Estimated by a model fitted to DFT

Crystal	Theory	Remark	Result
SrGa4 (112) [I4/mmm]/HoHg (110) [Pm-3m] junction	ML-estimated r2SCAN+rVV10	-	work of separation per unit area 1.79 J/m2
Ta-ended tungsten carbide-type tantalum nitride (0001)–beryllium (0001) interface	ML-estimated r2SCAN+rVV10	this method has passed no lab check, and failed one on pairs that react	interface separation energy 5 J/m2
corundum-type gallium oxide (0001)–silver (111) interface	ML-estimated r2SCAN+rVV10	this method failed a lab check: a work of adhesion's change between two substrates	interface separation energy 1 J/m2
lanthanum gallate (010)–ruthenium aluminide (110) interface	ML-estimated r2SCAN+rVV10	this method failed a lab check: a work of adhesion's change between two substrates	interface separation energy 2.39 J/m2
Ge4As2Te7 (0001) [R-3m]/Sr2PdO3 (001) [Immm] junction	ML-estimated r2SCAN+rVV10	-	work of separation per unit area 0.44 J/m2
YCuS2 (001) [Pnma]/ceria (111) [Fm-3m] junction	ML-estimated r2SCAN+rVV10	-	work of separation per unit area 0.58 J/m2
vanadium aluminum carbide (0001) [P63/mmc]/niobium nitride (10-11) [P-6m2] junction	ML-estimated r2SCAN+rVV10	-	work of separation per unit area 4.16 J/m2
W-ended ditungsten boride (001)–lanthanum (111) interface	ML-estimated r2SCAN+rVV10	this method has passed no lab check, and failed one on pairs that react	interface separation energy 3.19 J/m2
titanium (0001) [P63/mmc]/bismuth ruthenate (111) [Fd-3m] junction	ML-estimated r2SCAN+rVV10	-	work of separation per unit area 6.38 J/m2
barium magnesium niobate (10-12) [P-3m1]/Ba2ZnO3 (010) [C2/c] junction	ML-estimated r2SCAN+rVV10	-	work of separation per unit area 0.68 J/m2
cesium bromide (100) [Pm-3m]/barium bismuthate (10-1) [C2/m] junction	ML-estimated r2SCAN+rVV10	-	work of separation per unit area 0.49 J/m2
Mo5Ge3 (110) [I4/mcm]/LiPb (01-12) [R-3m] junction	ML-estimated r2SCAN+rVV10	-	work of separation per unit area 1.86 J/m2
SrTl (111) [Pm-3m]/potassium telluride (111) [Fm-3m] junction	ML-estimated r2SCAN+rVV10	this method failed a lab check: work of separation	work of separation per unit area 0.65 J/m2
gold (110) [Fm-3m]/platinum digermanide (010) [Pnnm] junction	ML-estimated r2SCAN+rVV10	-	work of separation per unit area 2.08 J/m2
cobalt (110) [Fm-3m]/chromium tetraboride (001) [Pnnm] junction	ML-estimated r2SCAN+rVV10	-	work of separation per unit area 4.18 J/m2
SrPd2 (110) [Fd-3m]/Ti3B4 (001) [Immm] junction	ML-estimated r2SCAN+rVV10	-	work of separation per unit area 2.95 J/m2
ScNi2 (111) [Fd-3m]/copper (110) [Fm-3m] junction	ML-estimated r2SCAN+rVV10	-	work of separation per unit area 3.5 J/m2
lanthanum bismuthide (100) [Fm-3m]/PmPo (100) [Fm-3m] junction	ML-estimated r2SCAN+rVV10	-	work of separation per unit area 1.41 J/m2
tantalum tetratelluride (100) [P4/mcc]/magnesium bismuthate (110) [P42/mnm] junction	ML-estimated r2SCAN+rVV10	this method failed a lab check: work of separation	work of separation per unit area 1.04 J/m2
nickel germanide (001) [Pnma]/BaO2H2 (001) [P21/c] junction	ML-estimated r2SCAN+rVV10	this method failed a lab check: work of separation	work of separation per unit area 0.54 J/m2
TmIn3 (111) [Pm-3m]/lead metaantimonate (11-20) [P-31m] junction	ML-estimated r2SCAN+rVV10	this method failed a lab check: work of separation	work of separation per unit area 2.31 J/m2
beryllium selenide (110) [F-43m]/lithium telluride (110) [Fm-3m] junction	ML-estimated r2SCAN+rVV10	-	work of separation per unit area 0.32 J/m2
tungsten (100) [Im-3m]/distrontium silicide (100) [Pnma] junction	ML-estimated r2SCAN+rVV10	this method failed a lab check: work of separation	work of separation per unit area 1.5 J/m2
Y4C5 (100) [Pbam]/bismuth oxysulfide (110) [Pnnm] junction	ML-estimated r2SCAN+rVV10	this method failed a lab check: work of separation	work of separation per unit area 1.71 J/m2